About these data: all values are estimated by a machine-learned model of the named method and are neither calculated nor measured. Some random noise has been added.

The trapping energy (energy released when the neutral cluster binds one more neutral interstitial) that ML-HSE06 assigns to a single Ru interstitial attached to a vacancy with two Ge on neighbouring lattice sites in Si is about 4.26 eV.
With ML-HSE06, the neutral-pair binding energy (positive when the pair is more stable than its separate neutral parts) for Ru at a site normally held by Si adjacent to substitutional F on the Si site in silicon is 2.6 eV.
According to ML-HSE06, the neutral-interstitial binding energy for the complex formed when interstitial N joins a dopant-vacancy complex of composition Be2V in Si (Fd-3m) equals 3.93 eV.
Here the neutral-pair binding energy (positive when the pair is more stable than its separate neutral parts) for a complex of Sn substituting for Ge and Zn on the Si sublattice at nearest-neighbour separation in SiGe, ordered as zinc blende (the real alloy is random) is given by ML-HSE06 as 0.5 eV.
Within ML-HSE06, the neutral complex binding energy for Pt at an interstitial site immediately neighbouring a substitutional Fe atom in silicon comes to 1.8 eV.
Method: ML-HSE06; property: interstitial binding energy (relative to the existing neutral cluster and a distant neutral interstitial, positive if bound); structure: interstitial F trapped by a monovacancy with four Mg substituted in its first shell in germanium; value: 4.89 eV.
Checked the ML-HSE06 pair binding strength (energy by which the neutral pair lies below its separate neutral constituents) for an interstitial Hf atom and O substituting for Ge on neighbouring sites in Ge (Fd-3m) and got 3.16 eV.
The binding energy of the added interstitial for Pd at an interstitial site attached to the vacancy-centred B4V cluster in germanium (remark: all defects neutral), according to ML-HSE06, is about 2.64 eV.
For interstitial C attached to the vacancy-centred In4V cluster in Ge, the sequential binding energy (energy with which the preformed neutral cluster holds one further neutral interstitial) at the ML-HSE06 level of theory is 3.02 eV.
Density functional theory with ML-HSE06 puts the neutral binding energy (referenced to the two isolated neutral defects, positive if pairing is favoured) for the Na_i defect in the first coordination shell of a substitutional Pt atom in Si (Fd-3m) at 1.44 eV.
In ML-HSE06, the sequential binding energy (energy with which the preformed neutral cluster holds one further neutral interstitial) associated with the complex formed when Ag at an interstitial site joins a vacant site bordered by four P in substitutional positions in Si (Fd-3m) is about 3.7 eV.
Result for a vacant site bordered by one Se and three Te in substitutional positions in Si (Fd-3m), ML-HSE06 level, total binding energy (neutral cluster relative to all its separate neutral parts, positive if bound): 11.3 eV.
Turning to a vacancy whose nearest neighbours include two Al in Ge (Fd-3m) after capturing the Zn interstitial (remark: all defects neutral), the ML-HSE06 interstitial-to-cluster binding energy amounts to 3.29 eV.
As for the Nb_i defect held at a monovacancy with three Zn substituted in its first shell in Si (remark: all defects neutral), the binding energy of the added interstitial with ML-HSE06 comes out at 2.0 eV.
The ML-HSE06 result for the pair stabilization energy (energy saved by combining two neutral defects into a neutral complex) of the Ni_Ge substitutional defect and one Li atom in an interstitial position in adjacent positions in the SiGe (F-43m) lattice is about 1.4 eV.
